| compound | functional | remark | unrelaxed work of separation [J/m²] |
|---|---|---|---|
| Lu3Mg on amorphous Al2O3 | ML-r²SCAN | a learned potential made the glass | 3.70 |
| ZrO₂/largely disordered PtSc interface | ML-r²SCAN | a learned potential made the glass | 4.32 |
| HfGa on amorphous ZrO2 | ML-r²SCAN | a learned potential made the glass | 2.80 |
| ZrO₂/MgZn interface, interfacial oxygen 7 nm⁻² | ML-r²SCAN | a learned potential made the glass | 3.89 |
| HfO₂/crystalline VCdC₂ interface | ML-r²SCAN | a learned potential made the glass | 1.59 |
| HfO₂/BaPt interface | ML-r²SCAN | a learned potential made the glass | 1.91 |
| Al₂O₃/Cr₃Sn interface | ML-r²SCAN | a learned potential made the glass | 0.60 |
| ZrO₂/Sb₃Be interface, interfacial oxygen 2 nm⁻² | ML-r²SCAN | a learned potential made the glass | 2.39 |
| crystalline W3ReN4 on amorphous HfO2 | ML-r²SCAN | a learned potential made the glass | 1.62 |
| HfO₂/PtV interface | ML-r²SCAN | a learned potential made the glass | 2.92 |
| Al₂O₃/LuSn interface | ML-r²SCAN | a learned potential made the glass | 2.14 |
| ZrO₂/GaRu interface | ML-r²SCAN | a learned potential made the glass | 1.13 |
| ZrO₂/PdTi interface | ML-r²SCAN | a learned potential made the glass | 3.31 |
| largely disordered IrSr on amorphous Al2O3 | ML-r²SCAN | a learned potential made the glass | 3.11 |
| HfO₂/BaW interface, interfacial oxygen 2 nm⁻² | ML-r²SCAN | a learned potential made the glass | 2.40 |
| Al₂O₃/Al₃Ca interface | ML-r²SCAN | a learned potential made the glass | 1.65 |
| ZrO₂/Pb₃Ni interface | ML-r²SCAN | a learned potential made the glass | 0.20 |
| crystalline Pb3ZrC4 on amorphous Al2O3 | ML-r²SCAN | a learned potential made the glass | 0.76 |
| ZrO₂/AgZr interface, interfacial oxygen 7 nm⁻² | ML-r²SCAN | a learned potential made the glass | 3.87 |
| SiO₂/BaNi interface | ML-r²SCAN | a learned potential made the glass | 2.09 |
| Al₂O₃/Ta₃Sc interface | ML-r²SCAN | a learned potential made the glass | 3.73 |
| Sn3Mo on amorphous ZrO2 | ML-r²SCAN | a learned potential made the glass | 0.50 |
| ZrO₂/Hf₃Al interface | ML-r²SCAN | a learned potential made the glass | 4.01 |
| HfO₂/largely disordered W₃Cd interface | ML-r²SCAN | a learned potential made the glass | 2.34 |